Estimated by a model fitted to DFT

formula	case	functional	remark	energy of the 0/-2 transition above the valence band top [eV]
polar orthorhombic HfO2	substitutional fluorine on the oxygen sublattice next to lanthanum replacing a hafnium atom	estimated HSE06	shallow levels aren't counted	5.49